ML-HSE06 gives antisite S on the Sr sublattice (S_Sr) in tetragonal strontium gold sulfide SrAu₂S₄ [I4₁/a] (remark: further charges may be stable) a transition level above valence band (+1/0) of 0.41 eV.

ML-r2SCAN with hybrid band edges predicts that the a-Tm₀.₇Al₀.₃O₁.₂₉N₀.₁₄/4H-SiC interface (remark: a learned potential made the glass; this method failed a lab check; 4f levels left out) has an electron barrier of 0.39 eV.

ML-r2SCAN predicts that orthorhombic Ba-Co-Al compound BaCo₂Al₅(101) surface [Immm] has a surface energy of 1.19 J/m².

ML-r2SCAN+rVV10 predicts that orthorhombic barium thorium telluride Ba₃ThTe₇ [Imm2] has a predicted band gap of 0.43 eV.